Machine-learning estimates, not calculations

Crystal & Theory & Remark & Result \\
\hline
F-43m GaSb(100) on Fm-3m NaI(100) & surrogate r2SCAN+rVV10 & - & work of separation (WoS) 0.4 J m⁻² \\
Ba2HfS4(001) (I4/mmm) on a boron arsenide (100) (F-43m) substrate & surrogate r2SCAN+rVV10 & - & work of separation (WoS) 0.9 J m⁻² \\
gallium arsenide (111)B (F-43m) on a silver tetrafluoroaurate (112) (I4/mcm) substrate & surrogate r2SCAN+rVV10 & - & work of separation (WoS) 1 J m⁻² \\
zirconium monosulfide (001) (P4/nmm) on a Nb3Te4(10-10) (P63/m) substrate & surrogate r2SCAN+rVV10 & - & work of separation (WoS) 1.2 J m⁻² \\
Pa-3 CuS2(110) on Fm-3m GeTe(110) & surrogate r2SCAN+rVV10 & this method failed a lab check: work of separation & work of separation (WoS) 0.8 J m⁻² \\
Mg-terminated potassium magnesium fluoride (001)–strontium(001) interface & surrogate r2SCAN+rVV10 & this method failed a lab check: a work of adhesion's change between two substrates & interfacial cleavage energy 0.4 J m⁻² \\
Pnma FeB(110) on Fm-3m Ag(111) & surrogate r2SCAN+rVV10 & - & work of separation (WoS) 2.1 J m⁻² \\
gold(110) (Fm-3m) on a magnesium silicon arsenide (001) (I-42d) substrate & surrogate r2SCAN+rVV10 & this method failed a lab check: work of separation & work of separation (WoS) 2 J m⁻² \\
Sr2Nb5O9(001) (P4/mmm) on a dicalcium silicate (100) (Pnma) substrate & surrogate r2SCAN+rVV10 & this method failed a lab check: work of separation & work of separation (WoS) 1.1 J m⁻² \\
P63/mmc V2AlC(0001) on I-42d AgGaTe2(101) & surrogate r2SCAN+rVV10 & this method failed a lab check: work of separation & work of separation (WoS) 2.7 J m⁻² \\
YIr2(111) (Fd-3m) on an YPt2(111) (Fd-3m) substrate & surrogate r2SCAN+rVV10 & - & work of separation (WoS) 4.9 J m⁻² \\
AuZn(110) (Pm-3m) on a lead telluride (110) (Fm-3m) substrate & surrogate r2SCAN+rVV10 & this method failed a lab check: work of separation & work of separation (WoS) 1 J m⁻² \\
P-3m1 Ta2C(10-10) on R-3c AlF3(01-12) & surrogate r2SCAN+rVV10 & this method failed a lab check: work of separation & work of separation (WoS) 1.3 J m⁻² \\
V3B4(001) (Immm) on a ScPt3(100) (Pm-3m) substrate & surrogate r2SCAN+rVV10 & - & work of separation (WoS) 4.8 J m⁻² \\
Cmcm Zr3AlN(021) on P42/mnm MgH2(110) & surrogate r2SCAN+rVV10 & this method failed a lab check: work of separation & work of separation (WoS) 2.2 J m⁻² \\
bismuth(0001) (R-3m) on a CoPt(101) (P4/mmm) substrate & surrogate r2SCAN+rVV10 & - & work of separation (WoS) 1.3 J m⁻² \\